Crystal; Space group; Method; Vacuum work function [eV]
AgCrSb (001) surface; P4/nmm; ML-DFT-r2SCAN; 4.16
Sc9V7Ge7C (001) surface; P4/nmm; ML-DFT-PBEsol; 3.07
TmNiGe (001) surface; I-42m; ML-DFT-r2SCAN; 3.26
Sc8CoPd2 (110) surface; C2/m; ML-DFT-r2SCAN; 3.13